Approximate values from a learned model for real and hypothetical materials (not simulated directly)

* La5Sn3P [P6_3/mcm, no. 193]: ML-DFT-r2SCAN reflectance (650 nm) 44.6 %
* SrRh2Ge2 [I4/mmm, no. 139]: ML-DFT-r2SCAN zero point energy 30.6 meV/atom
* Sc6In2Pd7Ru [P4mm, no. 99]: ML-DFT-r2SCAN cohesive energy 4.86 eV/atom
* Y2MoPd [P4/mmm, no. 123]: ML-DFT-r2SCAN states at the Fermi level 0.72 per eV per atom
* amorphous 71.8SiO2–23.7Ta2O5–4.5P2O5 (mol%): ML-r2SCAN+rVV10 (remark: a learned potential made the glass) mean coordination of the cations 4.50
* Pd6AuZn [Fm-3m]: ML-DFT-r2SCAN absorption of a small sphere in water (400 to 700 nm) 19.0 μm²/μm³
* TlYMgF6 [P-31c, no. 163]: ML-r2SCAN+rVV10 shifted to the HSE06 gap refractive index at 589 nm (across c) 1.54
* SrAgBiTe3 [P2_1/m, no. 11]: ML-r2SCAN+rVV10 and r2SCAN hole Frohlich coupling 1.92
* LaY3AlFe [Cc, no. 9]: ML-DFT-r2SCAN plasmonic quality −ε1/ε2 at 633 nm 0.10
* Zn3Ga3Ir4 [P4/mmm, no. 123]: ML-DFT-r2SCAN width of hyperbolic range 0.000 eV
* C14H12CuN6CrO2 [C2/c]: ML-r2SCAN+rVV10 shifted to the HSE06 gap birefringence at long wavelengths 0.188
* YMn4Cu4Al4 [I4/mmm]: ML-DFT-r2SCAN reflectance (633 nm) 55.7 %
* Sr2Ca2AsSe2F [P2_1, no. 4]: ML-r2SCAN+rVV10 distance to the next valence band 0.015 eV
* RbDyTe4(1 0 1) surface [P4/nbm, no. 125]: ML-r2SCAN+rVV10 tensile surface stress averaged over directions 0.39 N/m
* GeRhTe [P21/c], at 300 K: ML-DFT-r2SCAN frequency below which heat is carried (90%) 128 cm-1
* Sr2CaSi4B2O14 [I-42m, no. 121]: ML-DFT-r2SCAN largest shear thickness coupling k2 1.6 %